{"formula": "iron", "sg": "Im3̄m", "case": "dilute solid solution of gallium", "xc": "ML-r²SCAN", "heat of solution with respect to the pure elemental solute [eV]": -0.4}
{"formula": "CaO₉Ra₃Sb₂", "sg": "Cc", "case": "(010) slab, from the bulk band edges", "xc": "ML-r²SCAN", "VBM depth below vacuum [eV]": 5.4}
{"formula": "La₃O₇Rh", "sg": "Cmcm", "case": "(101) slab", "xc": "an ML model of the study of adsorption in HSE06 (starting from r2SCAN's structures)", "oxygen adsorption energy calculated with the HSE06 hybrid functional [eV]": 2.5}
{"formula": "BFeGa₆Se₃Sn₃Te₁₂", "sg": "Immm", "case": "(001) slab, from the bulk band edges", "xc": "ML-HSE", "VBM depth below vacuum [eV]": 5.2}
{"formula": "interface of InAlSb (In content 6.25%) with InAlAs (In content 43.75%) on a (001) GaSb substrate", "xc": "ML-HSE06 + spin-orbit coupling", "remark": "this method failed a lab check", "conduction-band offset (second layer minus the first layer) [eV]": -0.7}
{"formula": "CaGa₁₅K₇Lu₂O₃₀", "sg": "R32", "xc": "ML-r²SCAN", "hole eff. mass [m₀]": 7}
{"formula": "glassy B₁₂C₈₈ (at.%, ρ = 2.901 g/cm³)", "xc": "ML-r2SCAN+rVV10", "remark": "a learned potential made the glass", "Young's modulus [GPa]": 590}
{"formula": "amorphous Zr78La14Ti8 oxide", "xc": "ML-r2SCAN with HSE06's shift", "remark": "a learned potential made the glass; this method failed a lab check", "predicted optical band gap (Tauc) [eV]": 4.7}
{"formula": "AuSnTe", "sg": "Cm", "xc": "ML-r2SCAN+rVV10", "remark": "without LO-TO splitting", "highest phonon wavenumber at q = 0 (without LO–TO splitting) [1/cm]": 148}
{"formula": "Ca3Pd2Al2", "sg": "Pbcm", "case": "(010) surface", "xc": "ML-r²SCAN", "specific surface energy [J m⁻²]": 1.0}
{"formula": "MgO(100) covered by CaCd₂P₂(0001)", "xc": "ML-r2SCAN+rVV10 with HSE06 band edges", "valence-band offset (film minus the substrate) [eV]": 2.7}
{"formula": "Cu₂SiSe₃(010) with a Cu(111) overlayer", "xc": "ML-r2SCAN+rVV10 with HSE06 band edges", "remark": "this method failed a lab check", "electron Schottky barrier [eV]": 0.6}
{"formula": "Be₄P₆S₁₈", "sg": "C2/m", "xc": "ML-r2SCAN+rVV10", "hole eff. mass [m₀]": 1.9}
{"formula": "amorphous Co58Y36Al6 oxide", "xc": "ML-r2SCAN with HSE06's shift", "remark": "a learned potential made the glass; this method failed a lab check", "predicted optical band gap (Tauc) [eV]": 3.9}
{"formula": "crystalline W₃Ru/a-ZrO₂ stack", "xc": "ML-r²SCAN", "remark": "a learned potential made the glass", "work of separation W_sep without relaxation [J m⁻²]": 3.1}
{"formula": "HfRu(110) deposited on Ge(100), coincidence cell 2", "xc": "ML-r2SCAN+rVV10", "remark": "this method failed a lab check", "ideal work of separation (W_sep) [J m⁻²]": 2.9}
{"formula": "H₄S₅Sr₃", "sg": "P3̄m1", "case": "temperature: 300", "xc": "ML-r²SCAN", "average LTC at 300 K excluding isotope scattering, from r2SCAN Boltzmann transport calculations [W m⁻¹ K⁻¹]": 1.8}
{"formula": "IrLa₃O₇Tl₃", "sg": "P1", "xc": "ML-r²SCAN", "hole eff. mass [m₀]": 4}
{"formula": "MgCo2S4", "sg": "Fd-3m", "xc": "ML-HSE", "predicted bandgap energy [eV]": 2.1}
{"formula": "AgZnIrF6", "sg": "P-31c", "xc": "ML-r2SCAN+U", "remark": "without LO-TO splitting", "highest phonon wavenumber at q = 0 (without LO–TO splitting) [1/cm]": 534}
{"formula": "Y2Hf4Cr2Si7", "sg": "C2/m", "xc": "ML-r²SCAN", "unscreened plasma frequency [eV]": 1.6}
{"formula": "Cu₄F₁₅Zr₃", "sg": "Fd3̄m", "xc": "ML-r2SCAN+rVV10", "enthalpy of formation [eV per atom]": -2.9}
{"formula": "interface of AlGaN (Al content 62.5%) with InAlN (In content 18.75%) on a (0001) ZnO substrate", "xc": "ML-HSE06 + spin-orbit coupling", "remark": "this method failed a lab check", "conduction-band offset (second layer minus the first layer) [eV]": -0.3}
{"formula": "Mo₂O₉Sr₃", "sg": "C2/c", "case": "migration of the strontium vacancy, ion charge: 2, path: the easiest", "xc": "ML-HSE06 on a learned potential's paths", "diffusion barrier [eV]": 0.9}